Estimates, from a fitted model

Columns: ML-estimated energy gap [electronvolts]; ML-estimated coefficient of thermal conductivity [W m⁻¹ K⁻¹]; ML-estimated static dielectric constant; ML-estimated melting point [K]
Ag2CdS4Sn: 1.82, 0.97, 9, 1163
Ho0.8Y0.2NbO4: 4.73, 2.44, 19, 2012
InSn0.8Sr0.2AsSe: 0.82, 1.11, 23, 1045
NaNd0.9Pr0.1O3: 3.75, 1.38, 15, 1400
SiZn2: 0.90, 8.5, 20, 991
orthorhombic SnH5CI2.7Br0.3P2 (Amm2): 1.73, 1.02, 7.5, 484
BaO11P2Ta2: 4.03, 2.75, 31, 1763
ClDy2H5MnN6S: 2.49, 2.28, 11, 994
Cd0.87Zn0.13O: 2.57, 4.16, 18, 1494
Ga2Se0.1Te2.9: 1.11, 1.62, 14, 1061
NaCu1.1Sn0.9O4: 1.70, 3.81, 11, 1173
NaBr0.9O0.1: 5.90, 1.43, 6.6, 944
In0.9Ga0.22As0.1P0.78: 1.23, 4.32, 14, 1141
Cd0.7Be0.3Se: 2.44, 2.18, 9, 1388
Ca0.9Cu0.1ZnSO: 3.04, 2.63, 12, 1614
F0.16NiO0.84: 3.79, 12.5, 10, 1992
NaPSe2: 2.07, 1.50, 12, 712
LaNaO3: 4.13, 1.81, 17, 1378
FeMnO6Tm2: 1.32, 3.02, 19, 1967
SmFeS3 (Pnma): 0.71, 1.58, 23, 1484
As0.96Sb0.04: 0.76, 4.46, 32, 822
AgHgNaO2: 2.07, 1.64, 10, 895
monoclinic RbCr3Se0.2S4.8 (C2/m): 1.17, 1.83, 12, 1564
triclinic B17H27S (P-1): 5.94, 3.12, 4.4, 367
Dy2TiMnO6 (P21/c): 2.02, 2.21, 25, 2051
NiAg2SnSe4: 0.85, 0.57, 13, 902
Co2.6Al0.4O4: 1.66, 9.0, 11, 1833
FeO8SbSr4: 2.17, 2.15, 16, 1865
Ge0.8SSn0.2: 1.45, 0.96, 27, 847
Y5.99Sc0.01HgSi2Se14: 1.96, 0.73, 16, 1436
Co0.96Ni0.04SMoO6: 2.71, 2.33, 8, 961
SnAs0.4P1.6S6: 2.30, 1.40, 12, 799